Output of a DFT surrogate for real and hypothetical materials (not simulated directly).

[ML-r2SCAN+rVV10] P42/mnm IrO2(100) on P4/nmm BaHfN2(001) (remark: this method failed a lab check): work of separation = 1.4 J/m²
[ML-r2SCAN+rVV10] Immm Rb2PtS2(011) on Pnma Sr3SiO(010) (remark: this method failed a lab check): work of separation = 0.7 J/m²
[ML-r2SCAN+rVV10] I4/mmm Hf₃Te₂(001)/I4/m Ta₄N₅(001) stack (remark: this method failed a lab check): work of separation = 0.9 J/m²
[ML-r2SCAN+rVV10] Pnma TiSi(001)/P4/nmm SnO(001) stack (remark: this method failed a lab check): work of separation = 0.8 J/m²
[ML-r2SCAN+rVV10] I4/mmm Ba₂ZrS₄(001)/Pnma YAlO₃(110) stack (remark: this method failed a lab check): work of separation = 1.0 J/m²
[ML-r2SCAN+rVV10] P4/mbm Hf₃Ge₂(110)/Pm-3m LaCd(110) stack (remark: this method failed a lab check): work of separation = 2.7 J/m²
[ML-r2SCAN+rVV10] Cmcm Pd₃S(001)/I-42d SiO₂(101) stack (remark: this method failed a lab check): work of separation = 1.6 J/m²
[ML-r2SCAN+rVV10] Fd-3m CoAl₂O₄(110)/P3₁21 GeO₂(10-11) stack (remark: this method failed a lab check): work of separation = 2.0 J/m²